Rough figures, taken from calculations and perturbed at random.

The shift of the electron barrier for the Ga-for-Si substitution in layer 2 of a-Ni0.50(Si,Ge)0.50/Si0.5Ge0.5 interface sample 1 (site 2, NN: 2 Ge + 2 Si), according to approximate HSE06 + SOC, is 0.22 eV.
We consider substitutional Al on Si site 7 (4 Ti, 2 Ge and 2 Si neighbors) in the amorphous Ti0.33(Si,Ge)0.67 contact layer on Si0.5Ge0.5 (sample 4), for which the approximate r²SCAN (VASP, relaxed) shift of the electron barrier is about 0.02 eV.
With approximate r²SCAN (VASP, relaxed), the shift of the electron barrier for an amorphous Ti0.50Si0.50 contact on Si (sample 12) with Sn at void site 1 of the film, next to 4 Ti and 5 Si atoms is about -0.2 eV.
With approximate r²SCAN (Ansatz, on VASP's structure), the shift of the electron barrier for As for Ge in the film (site 5, with 3 Ti, 2 Ge and 1 Si as neighbours) at a contact of amorphous Ti0.33(Si,Ge)0.67 on Si0.5Ge0.5, sample 4 is -0.1 eV.
In the case of substitutional As on Si site 2 of plane 2, with 4 Si nearest neighbors, in sample 1 of an amorphous Mo0.33Si0.67 contact to Si, the shift of the electron barrier from approximate HSE06 + SOC is -0.1 eV.
This section concerns Ga for Si in plane 3 (site 1, with 4 Si as neighbours) at a contact of amorphous Ti0.50Si0.50 on Si, sample 22, whose shift of the electron barrier in approximate HSE06 + SOC is about 0.6 eV.
Evaluating the shift of the electron barrier for substitutional Al on Si site 1 of plane 3, with 4 Si nearest neighbors, in sample 11 of an amorphous Ti0.50Si0.50 contact to Si with approximate r²SCAN (Ansatz, unrelaxed, k points: 2) gives 0.3 eV.
